A fitted model's guesses for possibly hypothetical materials

Within ML-r²SCAN, a (1 0 2)-oriented surface of YAu2Si2 (yttrium gold silicide) (#129) is found to have a work function φ of 4.3 eV.

Within ML-DD-RSH-CAM, a Sn-on-Bi substitution (Sn_{Bi}) in Cs4Cu2BiAs (cesium copper bismuth arsenide) (#38) (remark: further charges may be stable) is found to have an E(-/0) - E_VBM of 1.2 eV.

the Cr-Cu-Rh-W compound Cr6Cu5Rh45W4 (#166) was studied in ML-r²SCAN, where its bare plasma frequency ωpl equals 3.7 eV.

Within ML-r2SCAN+rVV10 with HSE06 band edges, Fm-3m LaS(100) on a Fm-3m PbF2(111) substrate (remark: this method failed a lab check) is found to have a barrier height ΦBn of 0.8 eV.

Within ML-r2SCAN+rVV10, 1L-MoSi2N4 on an Ag(100) electrode is found to have an unrelaxed separation energy per unit area of 0.4 J/m^2.

A (11-20)-oriented surface of La-Mg-Ti compound La5Mg4Ti8 (#156) was studied in ML-r²SCAN, where its work function φ equals 3.3 eV.

the Ta-Ni-Pt compound Ta3Ni4Pt2 (#139) was studied in ML-r²SCAN, where its rigidity modulus equals 80 GPa.

NiWSiO6 (#3) was studied in ML-HSE, where its electronic part of the relative permittivity (εel) equals 4.5.